These calculated values have been blurred a little, so none is exact

We ran approximate HSE06 on Ge on Si's site next to a vacancy of Si in β-Si3N4 (space group P63/m) (remark: Ge_Si–v_Si can rearrange into a lower defect; v_Si can rearrange into a lower defect) and found that its binding energy (positive if they attract) (Ge_Si(0) + v_Si(-1) → Ge_Si–v_Si(-1)) is 0.06 eV. We ran approximate HSE06 on C at the O position next to H at an interstitial site in ordered Hf₀.₅Zr₀.₅O₂ (space group Pc) (an ordered alloy) and found that its binding energy (positive if they attract) (between neutral defects) is 3.67 eV. We ran approximate HSE06 on Ca at the Ga position next to Cl at the O position in monoclinic Ga₂O₃ and found that its binding energy (positive if they attract) (between neutral defects) is 3.81 eV. When Si at the Hf position next to Y at the Hf position in baddeleyite-type HfO₂ is calculated with approximate HSE06, the binding energy (positive if they attract) (Si_Hf(0) + Y_Hf(-1) → Si_Hf–Y_Hf(-1)) is 0.66 eV. When O at the N position next to O at the N position in GaN is calculated with approximate HSE06, the binding energy (positive if they attract) (O_N(+1) + O_N(+1) → O_N–O_N(+2)) is -0.29 eV. When C at the Si position next to S at the O position in α-quartz SiO₂ (space group P3₂21) is calculated with approximate HSE06 (remark: C_Si–S_O can rearrange into a lower defect), the binding energy (positive if they attract) (C_Si(0) + S_O(0) + e⁻ → C_Si–S_O(-1)) is 1.58 eV. When Sn at the In position next to an In monovacancy in bixbyite In₂O₃ (space group Ia3̄) is calculated with approximate HSE06 (remark: the host may rearrange around Sn_In–v_In(+1)), the binding energy (positive if they attract) (Sn_In(+1) + v_In(0) → Sn_In–v_In(+1)) is 0.45 eV. When Be on C's site next to Mg on C's site in C (space group Fd-3m) is calculated with approximate HSE06, the binding energy (positive if they attract) (Be_C(-1) + Mg_C(+1) → Be_C–Mg_C(0)) is 6.46 eV. We ran approximate HSE06 on O at the N position next to a N monovacancy in BN (space group F4̄3m) (remark: O_N–v_N can rearrange into a lower defect; v_N can rearrange into a lower defect) and found that its binding energy (positive if they attract) (Fermi level at the valence band's top) is -2.15 eV. We ran approximate HSE06 on Sc at the Zr position next to Si at the Zr position in monoclinic ZrO₂ (remark: some electrons of Sc_Zr–Si_Zr(-2) may be the host's own) and found that its binding energy (positive if they attract) (Sc_Zr(-1) + Si_Zr(-1) → Sc_Zr–Si_Zr(-2)) is -0.16 eV. When Al at the Si position next to Ti at the Si position in 4H-SiC (space group P6₃mc) is calculated with approximate HSE06, the binding energy (positive if they attract) (Al_Si(-1) + Ti_Si(0) → Al_Si–Ti_Si(-1)) is 0.14 eV. When N at the O position next to H at an interstitial site in C-type Y₂O₃ is calculated with approximate HSE06, the binding energy (positive if they attract) (between neutral defects) is 4.35 eV. When F on O's site next to Si on La's site in hexagonal La2O3 (space group P-3m1) is calculated with approximate HSE06 (remark: some electrons of F_O–Si_La(-5) may be the host's own; F_O–Si_La(-5) may not be converged; the host may rearrange around F_O–Si_La(-5)), the binding energy (positive if they attract) (F_O(-1) + Si_La(-1) + 3 e⁻ → F_O–Si_La(-5)) is 2.27 eV. When Li at the Al position next to O at the N position in AlN is calculated with approximate HSE06, the binding energy (positive if they attract) (Li_Al(0) + O_N(+1) → Li_Al–O_N(+1)) is 1.03 eV. When Pt on Si's site next to a vacancy of Si in diamond cubic Si (space group Fd-3m) is calculated with approximate HSE06, the binding energy (positive if they attract) (between neutral defects) is 2.91 eV. We ran approximate HSE06 on N on O's site next to Si on Ge's site in alpha-quartz GeO2 (space group P3121) (remark: the host may rearrange around N_O–Si_Ge(+2); the host may rearrange around N_O(+2)) and found that its binding energy (positive if they attract) (N_O(+2) + Si_Ge(0) → N_O–Si_Ge(+2)) is -0.35 eV.